formula; symmetry; system; method; remark; result
BaCa2O3; Immm; O vacancy, in the growth that favours it most; ML-r2SCAN with HSE06 band edges; further charges may be stable; formation energy with Fermi level in mid gap -0.55 eV
CsInK2OPo2; P2_1/c; -; ML-r2SCAN+rVV10; -; mean electron mass 0.219 electron masses
La2AuSi8; P4/mmm; -; ML-DFT-r2SCAN; -; energy of formation -0.22 eV per atom
magnesium selenide (MgSe); Fm-3m; Li incorporated on the Mg sublattice (Li_Mg), defect formation energy minimized over growth conditions; ML-r2SCAN with HSE06 band edges; further charges may be stable; formation energy with Fermi level in mid gap -0.27 eV
Rb3Mg4TlI12; Pm-3m; -; ML-r2SCAN+rVV10; -; shear modulus 12.2 GPa
SbPd3Bi2; C2/m; (100) surface; ML-DFT-r2SCAN; -; adsorption energy of OOH by r2SCAN 3.80 eV
Al2C2O7; C2/m; -; ML-DFT-r2SCAN; -; hole mass 2.86 m_e
Fr2HfF6; P-3m1; (10-10) surface, from the bulk band edges; ML-DFT-HSE06; -; ionization potential 8.71 eV
amorphous Si19Ga45Te36; -; -; ML-r2SCAN+D3; a learned potential made the glass; formation energy -0.17 eV/atom
CoAu–a-HfO2 interface, interfacial oxygen 2 nm⁻²; -; -; ML-DFT-r2SCAN; "a learned potential made the glass; this method failed a lab check"; effective work function 5.18 eV
CoPtZnSn; P-3m1; -; ML-DFT-r2SCAN; -; plasma frequency 4.51 eV
C2/c Li3TaO4(001) on P4/nmm BiOBr(001); -; -; ML-r2SCAN+rVV10 with HSE06 band edges; -; valence offset (film less substrate) 0.36 eV
film of tetragonal CuGaS2 (110) on zircon-type HfSiO4 (110), fit 2; -; -; ML-r2SCAN+rVV10 with HSE06 band edges; -; valence offset (film less substrate) 3.85 eV
La4N3H3; C2/m; -; ML-DFT-r2SCAN; -; estimated band gap 1.23 eV
amorphous 85.1GeO2·14.9Sc2O3; -; -; ML-r2SCAN+rVV10; a learned potential made the glass; Young's modulus 72 GPa
Cs3InAs2; Ibam; 300 K; ML-r2SCAN+rVV10; -; isotopically pure lattice thermal conductivity 0.52 W/(m K)
Cu2Mn3V(PO4)6; P1; -; ML-r2SCAN+U; -; mean electron mass 5.0 electron masses
amorphous Ge43W49P8 at 2.466 g/cm³; -; -; ML-r2SCAN+rVV10; a learned potential made the glass; formation energy 0.38 eV/atom
a-Sn26Ge36Sb4Te34; -; -; ML-DFT-r2SCAN; a learned potential made the glass; static dielectric constant 37.7
MgSnP2; I-42d; P vacancy; ML-DD-RSH-CAM; further charges may be stable; transition level above valence band (0/-1) 1.35 eV
ZnS1−xSex (x = 0.875)–Al0.0625Ga0.9375As0.75P0.25 heterointerface, (001) orientation, at the in-plane lattice constant of GaAs; -; -; ML-HSE06+SOC; this method failed a lab check; hole barrier from the first layer into the second -0.85 eV
Sr3AgHIF3; Pmmn; (001) surface; ML-DFT-r2SCAN; -; ionization potential 3.98 eV
fcc Au (111) on top of sulvanite-type Cu3TaTe4 (110), fit 2; -; -; ML-r2SCAN+rVV10; this method failed a lab check; work of separation 0.99 J/m²
film of cubic ScPdSb (100) on cubic PoO2 (111); -; -; ML-r2SCAN+rVV10 with HSE06 band edges; -; valence offset (film less substrate) 2.79 eV